Estimated by a model fitted to DFT

* tetragonal Nb$_5$Te$_4$(100)/fluorite-type PtIn$_2$(110) interface: ML-r2SCAN+rVV10 interface separation energy 0.61 J/m²